Machine-learning estimates, not calculations

film of hexagonal technetium(0001) on rock-salt lithium fluoride (100) by ML-r2SCAN+rVV10 (remark: this method failed a lab check: work of separation) -> W_sep 0.48 J/m²
film of cubic gallium phosphide (100) on tetragonal barium tungstate (001) by ML-r2SCAN+rVV10 -> W_sep 0.77 J/m²
P21/m ZrTe3(001) on Fm-3m LaH2(110) by ML-r2SCAN+rVV10 -> W_sep 1.32 J/m²
film of hexagonal SrAg₅(0001) on trigonal gallium phosphate (0001) by ML-r2SCAN+rVV10 (remark: this method failed a lab check: work of separation) -> W_sep 2.28 J/m²
film of rhombohedral zinc metagermanate (0001) on rocksaline MgMoN₂(0001) by ML-r2SCAN+rVV10 -> W_sep 2.45 J/m²
film of orthorhombic calcium zirconate (001) on cubic KHgF₃(110) by ML-r2SCAN+rVV10 -> W_sep 1.68 J/m²
film of Heusler Co₂FeGa(111) on tetragonal Zr₂Ni(211) by ML-r2SCAN+rVV10 -> W_sep 4.63 J/m²
film of fcc thorium(100) on tetragonal Cr₅B₃(101) by ML-r2SCAN+rVV10 -> W_sep 4.05 J/m²
film of cubic BaMoO₃(111) on orthorhombic ScAlN₂(100) [wurtzite (11-20)] by ML-r2SCAN+rVV10 (remark: this method failed a lab check: work of separation) -> W_sep 2.21 J/m²
film of cubic Sc₃InN(110) on hexagonal molybdenum ditelluride (0001) by ML-r2SCAN+rVV10 (remark: this method failed a lab check: work of separation) -> W_sep 1.15 J/m²
film of hexagonal tungsten mononitride (101̄0) on tetragonal trinickel phosphide (100) by ML-r2SCAN+rVV10 -> W_sep 2.12 J/m²
film of trigonal Ni₂In₃(011̄1) on stannite Cu₂CdGeTe₄(001) by ML-r2SCAN+rVV10 (remark: this method failed a lab check: work of separation) -> W_sep 1.02 J/m²